Estimates for ideal, clean interfaces

ML-r²SCAN+rVV10 predicts that BaZnF4(010) [Cmc2_1] deposited on CuInSe2(101) [I-42d] has a work of separation W_sep of 0.3 J m-2.
ML-r²SCAN+rVV10 predicts that Ti6Ge5(010) [Ibam] deposited on TlAlF4(001) [P4/mmm] (remark: this method failed a lab check: work of separation) has a work of separation W_sep of 0.3 J m-2.
ML-r²SCAN+rVV10 gives Ti5Si4(001) [P4_12_12] deposited on C(0001) [P6_3/mmc] a work of separation W_sep of 0.9 J m-2.
ML-r²SCAN+rVV10 predicts that ZrGe2(021) [Cmcm] deposited on Pd3B(001) [Pnma] has a work of separation W_sep of 2.5 J m-2.
ML-r²SCAN+rVV10 gives an Au(001) coating on Mo2C(110) (remark: this method has passed no lab check, and failed one on pairs that react) a work of separation W_sep of 3.3 J m-2.
ML-r²SCAN+rVV10 predicts that LaRh2(100) [Fd-3m] deposited on Sr4As2O(001) [I4/mmm] (remark: this method failed a lab check: work of separation) has a work of separation W_sep of 1.6 J m-2.
ML-r²SCAN+rVV10 gives P21/m TaSe3(10-1) on Fm-3m Cs2PtCl6(111) (remark: this method failed a lab check: work of separation) a work of separation W_sep of 0.2 J m-2.
ML-r²SCAN+rVV10 predicts that Fm-3m HfB12(100) on Fd-3m Ca2Ta2O7(100) (remark: this method failed a lab check: work of separation) has a work of separation W_sep of 1.3 J m-2.
ML-r²SCAN+rVV10 predicts that TiB2(0001) [P6/mmm] deposited on Ca3V2O8(201) [C2/m] (remark: this method failed a lab check: work of separation) has a work of separation W_sep of 2.9 J m-2.
ML-r²SCAN+rVV10 gives an Al(001) coating on TaB(111) (remark: this method has passed no lab check, and failed one on pairs that react) a work of separation W_sep of 3.5 J m-2.
ML-r²SCAN+rVV10 gives P63/mmc Ho(10-11) on P63/mmc WB2(0001) a work of separation W_sep of 3.9 J m-2.
ML-r²SCAN+rVV10 predicts that Fd-3m PrPt2(110) on Pm-3m TiRe(110) has a work of separation W_sep of 4 J m-2.
ML-r²SCAN+rVV10 predicts that W5Si3(110) [I4/mcm] deposited on Y4C5(010) [Pbam] has a work of separation W_sep of 4 J m-2.
ML-r²SCAN+rVV10 gives P4/nmm TaMoN(001) on Fm-3m CsF(100) (remark: this method failed a lab check: work of separation) a work of separation W_sep of 0.9 J m-2.
ML-r²SCAN+rVV10 gives W2C(010) [Pbcn] deposited on WB(001) [I4_1/amd] a work of separation W_sep of 5.1 J m-2.
ML-r²SCAN+rVV10 gives Co(110) [Fm-3m] deposited on Y3Ge4(001) [Cmcm] a work of separation W_sep of 2.9 J m-2.